Compound; Symmetry; Theory; Remark; ω_max(Γ) [1/cm]
triclinic RbKNb₄P₂Se₂₀; P1; ML-HSEsol; without LO-TO splitting; 459